Key facts about TeZrSn₀.₈₅Ge₀.₁₅
• ML-estimated thermal conductivity: 3.12 W/(m K)
Key facts about Pd₃GaN
• ML-estimated elastic modulus: 151 GPa
Key facts about BaDyAg0.96Cu0.04Te3
• ML-estimated bandgap: 1.35 eV
Key facts about AsS₃Pb
• ML-estimated bandgap: 1.94 eV
Key facts about Bi₂Si₅
• ML-estimated melting point T_m: 769 K
Key facts about Ba₄CN₄
• ML-estimated bandgap: 1.50 eV
Key facts about As4Se10
• ML-estimated electron affinity E_A: 3.6 eV
Key facts about ReLi₂F₆
• ML-estimated highest optical phonon frequency: 17 THz